Estimated by a model fitted to DFT

At the ML-predicted HSE06 level, the Ge-C pair (Ge_Zr–C_Zr) in m-O2Zr (remark: shallow levels aren't counted) shows a (+/0) charge transition level above the VBM of 0.9 eV.
According to ML-estimated HSE06, N on O's site next to Zr on Ti's site in anatase TiO2 [I41/amd] has a pairing energy (positive = bound) for (N_O-Zr_Ti)^7+ formed from N_O^7+ + Zr_Ti^0 of -0.18 eV.
According to surrogate HSE06, the Cr-Cl pair (Cr_i–Cl_Te) in zinc-blende TeZn (remark: shallow levels aren't counted) has a (2+/+) charge transition level above the VBM of 0.42 eV.
At the ML-HSE06 level, the Co-Zr pair (Co_i–Zr_Zn) in GaInO4Zn [P2/m] (chemically ordered alloy) (remark: shallow levels aren't counted) shows a (3+/+) charge transition level above the VBM of 2.88 eV.
At the ML-HSE06 level, the Li-Co pair (Li_i–Co_i) in monoclinic HfO2 [P21/c] (remark: shallow levels aren't counted) shows a (3+/2+) charge transition level above the VBM of 2.53 eV.
According to surrogate HSE06, the Se-Ga pair (Se_O–Ga_Al) in alpha-Al2O3 [R-3c] (remark: shallow levels aren't counted) has a (+/0) charge transition level above the VBM of 1.84 eV.
At the ML-predicted HSE06 level, the N-Cl pair (N_i–Cl_C) in 4H-CSi shows a pairing energy (positive = bound) for neutral pair from neutral constituents of 2.24 eV.
According to ML-HSE06, B on Zn's site next to Cu on Zn's site in wurtzite ZnO (remark: shallow levels aren't counted) has a (+/0) charge transition level above the VBM of 2.25 eV.
At the ML-estimated HSE06 level, C on Ga's site next to In on Ga's site in zinc-blende GaAs [F-43m] shows a pairing energy (positive = bound) for (C_Ga-In_Ga)^+ formed from C_Ga^+ + In_Ga^0 of 0.15 eV.
According to ML-r2SCAN, Ti migration by the interstitial mechanism in Si3N4 [P63/m] (β-phase, charge +1) has a migration barrier of 0.85 eV.
According to ML-predicted HSE06, interstitial Fe (Fe_i) diffusion in rhombohedral LiO3Ta (3+ charge state) has a migration barrier of 1.79 eV.
According to estimated HSE06, the Ti-As pair (Ti_Hf–As_O) in ordered Hf0.5Zr0.5O2 [Pc] (chemically ordered alloy) has a pairing energy (positive = bound) for EF at midgap of 0.72 eV.
According to ML-predicted HSE06, As on O's site next to Zn on In's site in bixbyite In2O3 [Ia-3] (remark: shallow levels aren't counted) has a (0/-) charge transition level above the VBM of 2.48 eV.
At the estimated r2SCAN level, Br migration by the vacancy mechanism in AlN [P63mc] (wurtzite, on N's site, paired with a vacancy of N, charge +1) shows a migration barrier of 4.99 eV.
According to ML-estimated HSE06, the La-C pair (La_Si–C_N) in sinoite (N2OSi2) has a pairing energy (positive = bound) for EF at the VBM of 1.59 eV.
At the surrogate HSE06 level, La on Ga's site next to a vacancy of In in CuAu-I ordered InGaAs2 [P-4m2] (an ordered alloy) (remark: shallow levels aren't counted) shows a (-/2-) charge transition level above the VBM of 0.6 eV.